Rough figures, taken from calculations and perturbed at random

HfZrO4 (space group Pc), Y on Hf's site next to Y on Zr's site, an ordered alloy; approximate hybrid DFT (HSE06); transition level ε(0/2−) measured from the VBM: 1.01 eV
wurtzite AlN (space group P63mc), Ge on Al's site next to a vacancy of Al; approximate hybrid DFT (HSE06); transition level ε(1−/2−) measured from the VBM: 2.62 eV
3C-SiC (space group F-43m, cubic), silicon monovacancy next to nitrogen replacing carbon; approximate hybrid DFT (HSE06); transition level ε(1+/0) measured from the VBM: -0.31 eV
Si, vanadium in an interstitial position; approximate hybrid DFT (HSE06); transition level ε(1+/0) measured from the VBM: 0.63 eV
hafnon (HfSiO4), antisite silicon on the hafnium sublattice next to aluminum replacing silicon; approximate hybrid DFT (HSE06) (remark: Al_Si–Si_Hf can rearrange into a lower defect); transition level ε(0/1−) measured from the VBM: 0.95 eV
m-HfO2, strontium replacing hafnium next to lanthanum replacing hafnium; approximate hybrid DFT (HSE06) (remark: the host may rearrange around La_Hf–Sr_Hf(0); the host may rearrange around La_Hf–Sr_Hf(-1)); transition level ε(0/1−) measured from the VBM: 0.21 eV
wurtzite GaN (space group P63mc), Cd on Ga's site next to Sc on Ga's site; approximate hybrid DFT (HSE06); transition level ε(0/1−) measured from the VBM: 0.6 eV
InGaZnO4 (space group P2/m, monoclinic), indium monovacancy next to aluminum replacing zinc, an ordered alloy; approximate hybrid DFT (HSE06) (remark: Al_Zn–v_In can rearrange into a lower defect); transition level ε(1−/2−) measured from the VBM: 1.38 eV